ML estimates (not calculations).

Y3Si2Te6 (P-4c2, #116) / ML-r2SCAN+rVV10 / imaginary part of the relative permittivity at 633 nm 6.6
B32H26O2 (P-1) / ML-r2SCAN+rVV10 / spacing of the two lowest CBs 0.08 eV
Sr10Sc3In2Si20Ag15 (P4/mmm, #123) / ML-r²SCAN / σ_abs/V for a small spherical nanoparticle in water at λ = 400–700 nm 17.4 μm²/μm³
TiMg (P-6m2) / ML-r²SCAN / real part of the dielectric function at 633 nm -4.3
PbOF4 (P21/c, #14) / ML-r2SCAN+rVV10 / speed of sound (transverse waves) 1.46 km/s
SbAs2Te (P2221) / ML-r2SCAN+rVV10 / mass per unit volume 5.81 g/cc
Ti2PdLiF11 (C2/m, #12) / ML-r2SCAN shifted to the HSE06 gap / direct absorption onset at α = 1 μm⁻¹ 4.01 eV
Pr16HfZr7Ge16 (Immm) / ML-r²SCAN / single-crystal elastic constant C11 138 GPa
Zn3Pt2RhV3 (P-62m, #189) / ML-r²SCAN / reflectance at 633 nm 60.1 %
SrPtS2O8 (C2/m, #12) / ML-r²SCAN / predicted Eg (direct) 2.23 eV
Rb11Nb2Au3Br8O5 (Pm-3m) / ML-HSE / bandgap calculated with spin–orbit coupling (SOC) 2.73 eV
PtZnF6 (C2/m, #12) / ML-r2SCAN+U / phonon contribution to the Helmholtz free energy (T = 50 K) 55.0 meV per atom
Zn3Pd4Mn (R-3m, #166) / ML-r²SCAN / σ_abs/V for a small spherical nanoparticle in water at λ = 400–700 nm 22.2 μm²/μm³
Al4Pb5 (I4/mmm, #139) / ML-r²SCAN / speed of sound (transverse waves) 1.135 km/s
ZnGa14Si (Amm2, #38) / ML-r²SCAN / solar energy absorption of an opaque layer 12.0 %
Zr4Hg11Se6Br14 (I213), at 300 K / ML-r2SCAN+rVV10 / lattice thermal conductivity at a grain size of 100 nm 0.330 W/(m K)